Machine-learning estimates, not calculations

When the Pm-3m CsPbCl3(110)/Pnma CaH2(011) interface is calculated with ML-r2SCAN+rVV10, the ideal work of separation (W_sep) is 0.67 J/m2. When CuAu(101) on MoSi-ended Mo3Si(001) (A15 structure) is calculated with ML-r2SCAN+rVV10 (remark: this method has passed no lab check, and failed one on pairs that react), the separation work is 3.17 J/m2. When the Pm-3m TiRu(110)/P6_3/mmc BaAgP(10-12) interface is calculated with ML-r2SCAN+rVV10 (remark: this method failed a lab check: work of separation), the ideal work of separation (W_sep) is 2.23 J/m2. When the Fm-3m RbI(100)/Pnma GdAlO3(100) interface is calculated with ML-r2SCAN+rVV10, the ideal work of separation (W_sep) is 0.42 J/m2. We ran ML-r2SCAN+rVV10 on the Fm-3m ZrN(100)/P4/nmm BaHBr(001) interface (remark: this method failed a lab check: work of separation) and found that its ideal work of separation (W_sep) is 0.62 J/m2. When the Fm-3m Ni(110)/Fd-3m Bi2Ru2O7(100) interface is calculated with ML-r2SCAN+rVV10, the ideal work of separation (W_sep) is 2.13 J/m2. When the Fm-3m ScB12(110)/I-43d Sc4C3(110) interface is calculated with ML-r2SCAN+rVV10 (remark: this method failed a lab check: work of separation), the ideal work of separation (W_sep) is 3.86 J/m2. When the Pm-3m NbO(100)/Im-3m K(100) interface is calculated with ML-r2SCAN+rVV10, the ideal work of separation (W_sep) is 0.75 J/m2. When Fm-3m Pt(111) on R-3m Ba3P2O8(0001) is calculated with ML-r2SCAN+rVV10 (remark: this method failed a lab check: work of separation), the ideal work of separation (W_sep) is 0.58 J/m2. When P6/mmm ThNi2(10-10) on F-43m AgI(110) is calculated with ML-r2SCAN+rVV10 (remark: this method failed a lab check: work of separation), the ideal work of separation (W_sep) is 1.67 J/m2. We ran ML-r2SCAN+rVV10 on the I4/mcm Nb5Ge3(211)/Fm-3m Ni(100) interface and found that its ideal work of separation (W_sep) is 4.19 J/m2. We ran ML-r2SCAN+rVV10 on Pnma SrGd2O4(001) on Fd-3m Lu2Sn2O7(110) and found that its ideal work of separation (W_sep) is 1.64 J/m2.